Estimates for ideal, clean interfaces

estimated r2SCAN+rVV10 gives a tetragonal Pt₂Si (101)/cubic V₃Sb (111) junction a work of separation per unit area of 4.15 J m-2.
estimated r2SCAN+rVV10 predicts that a tetragonal NbGa₃ (001)/cubic Nb₃Pt (100) junction has a work of separation per unit area of 4.19 J m-2.
estimated r2SCAN+rVV10 predicts that the Pt₃Sn (111)–rock salt-structured ZrC (110) interface (remark: this method has passed no lab check, and failed one on pairs that react) has an interface separation energy of 3.88 J m-2.
estimated r2SCAN+rVV10 gives a cubic SrTl (110)/orthorhombic NiSi (001) junction a work of separation per unit area of 2 J m-2.
estimated r2SCAN+rVV10 predicts that Zn(0001) on In2O3(0001) (corundum structure) (remark: this method failed a lab check: a work of adhesion's change between two substrates) has an interface separation energy of 1.27 J m-2.
estimated r2SCAN+rVV10 predicts that P4/mmm MnPt(001) on Fm-3m Co2MnAl(100) has a work of separation per unit area of 5.11 J m-2.
estimated r2SCAN+rVV10 predicts that a hexagonal YCu₅ (0001)/orthorhombic FeAs₂ (101) junction (remark: this method failed a lab check: work of separation) has a work of separation per unit area of 2.8 J m-2.
estimated r2SCAN+rVV10 gives I4/mmm ZrAl3(001) on I-42d CuInSe2(110) (remark: this method failed a lab check: work of separation) a work of separation per unit area of 1.26 J m-2.
estimated r2SCAN+rVV10 gives Y(0001) on TiSi-ended Ti5Si3(10−11) (Mn5Si3 structure) (remark: this method has passed no lab check, and failed one on pairs that react) an interface separation energy of 2.89 J m-2.
estimated r2SCAN+rVV10 predicts that a TaN (112̄0) [P6̄2m]/rhombohedral PdCoO₂ (011̄2) junction has a work of separation per unit area of 2.39 J m-2.
estimated r2SCAN+rVV10 predicts that an orthorhombic TiB (001)/cubic PbS (110) junction (remark: this method failed a lab check: work of separation) has a work of separation per unit area of 2.42 J m-2.
estimated r2SCAN+rVV10 predicts that a cubic HoTe (100)/monoclinic Ga₂O₃ (100) junction (remark: this method failed a lab check: work of separation) has a work of separation per unit area of 0.84 J m-2.
estimated r2SCAN+rVV10 gives a hexagonal Ti (0001)/rhombohedral Pt₂Te₃ (0001) junction a work of separation per unit area of 2.24 J m-2.
estimated r2SCAN+rVV10 predicts that a hexagonal MoS₂ (0001)/cubic CdTe (111)B junction has a work of separation per unit area of 0.25 J m-2.
estimated r2SCAN+rVV10 gives a tetragonal Nb₃Si (110)/hexagonal Ti₅Si₃ (101̄0) junction a work of separation per unit area of 4.7 J m-2.
estimated r2SCAN+rVV10 gives Cmcm TiSi2(001) on I4/mmm SrGa4(103) a work of separation per unit area of 1.66 J m-2.
estimated r2SCAN+rVV10 gives I4/mmm Ca4Bi2O(001) on Fm-3m CdO(100) a work of separation per unit area of 1.16 J m-2.
estimated r2SCAN+rVV10 gives a cubic TiIr₃ (100)/cubic HfRu (100) junction a work of separation per unit area of 5.96 J m-2.
estimated r2SCAN+rVV10 predicts that a tetragonal In (001)/tetragonal Ti₅Si₄ (001) junction has a work of separation per unit area of 2.22 J m-2.
estimated r2SCAN+rVV10 gives an orthorhombic LaLuO₃ (100)/orthorhombic Bi₂Al₄O₉ (100) junction a work of separation per unit area of 0.52 J m-2.
estimated r2SCAN+rVV10 gives a hexagonal VP (101̄0)/rhombohedral KNO₃ (112̄0) junction (remark: this method failed a lab check: work of separation) a work of separation per unit area of 0.55 J m-2.
estimated r2SCAN+rVV10 predicts that a cubic VTc (111)/cubic VN (100) junction has a work of separation per unit area of 3.13 J m-2.
estimated r2SCAN+rVV10 gives I4/mmm TiGa3(001) on P-3m1 Ta2C(0001) a work of separation per unit area of 4.6 J m-2.
estimated r2SCAN+rVV10 gives a cubic PrB₆ (111)/trigonal SrGeTeO₆ (0001) junction (remark: this method failed a lab check: work of separation) a work of separation per unit area of 0.64 J m-2.
estimated r2SCAN+rVV10 predicts that an orthorhombic LaRh (001)/W (110) [Im3̄m] junction has a work of separation per unit area of 3.22 J m-2.
estimated r2SCAN+rVV10 predicts that a hexagonal Ru (101̄0)/tetragonal LaCuOSe (100) junction (remark: this method failed a lab check: work of separation) has a work of separation per unit area of 2.13 J m-2.
estimated r2SCAN+rVV10 gives a W (110) [Im3̄m]/rhombohedral Bi₂Te₂S (0001) junction (remark: this method failed a lab check: work of separation) a work of separation per unit area of 1.65 J m-2.
estimated r2SCAN+rVV10 gives a tetragonal Nb₅Si₃ (110)/cubic Na (110) junction a work of separation per unit area of 1.37 J m-2.
estimated r2SCAN+rVV10 predicts that a rhombohedral CaCN₂ (011̄2)/tetragonal Cu₂ZnGeS₄ (001) junction has a work of separation per unit area of 0.62 J m-2.
estimated r2SCAN+rVV10 gives a cubic YbIn (110)/orthorhombic NiSb₂ (101) junction a work of separation per unit area of 1.7 J m-2.
estimated r2SCAN+rVV10 predicts that the Ta (110)–B-terminated rhenium diboride-structured ReB₂ (0001) interface (remark: this method has passed no lab check, and failed one on pairs that react) has an interface separation energy of 5.33 J m-2.
estimated r2SCAN+rVV10 predicts that a tetragonal CdAs₂ (100)/trigonal BaMg₂Sb₂ (0001) junction has a work of separation per unit area of 0.83 J m-2.